Surrogate-model predictions for possibly hypothetical materials (not calculations)

[ML-DFT-r2SCAN] La2Pt4TaAs3 (P-4m2): hyperbolic window width = 0.000 eV